ML-r2SCAN predicts that the (112) surface of Mg2O2 (I41/acd) has a γ_surf of 1.72 J/m².
ML-r2SCAN gives a Sc₂₄SeCa₅O₄₈(101) slab (P2/m) a γ_surf of 1.07 J/m².